These calculated values have been blurred a little, so none is exact

According to approximate HSE06, the carbon-vacancy pair (C_B–V_N) in h-boron nitride in No. 194 (remark: C_B–v_N can rearrange into a lower defect) has an E_bind (energy released on pairing) for (C_B-V_N) (q = -2) from C_B (q = -1) + V_N (q = -1) of 4.48 eV. According to approximate HSE06, the gallium-tungsten pair (Ga_Hf–W_Hf) in hafnium zirconate in No. 7 (chemically ordered alloy) (remark: a level of Ga_Hf–W_Hf may be missing) has an E_bind (energy released on pairing) for (Ga_Hf-W_Hf) (q = 0) from Ga_Hf (q = -1) + W_Hf (q = +1) of 0.2 eV. According to approximate HSE06, the gallium-oxygen pair (Ga_Al–O_i) in sapphire (aluminum(III) oxide) has an E_bind (energy released on pairing) for (Ga_Al-O_i) (q = -2) from Ga_Al (q = 0) + O_i (q = -2) of 0.19 eV. According to approximate HSE06, the carbon-tin pair (C_As–Sn_In) in CuAu-I ordered GaInAs2 in No. 115 (chemically ordered alloy) has an E_bind (energy released on pairing) for neutral pair from neutral constituents of 0.59 eV.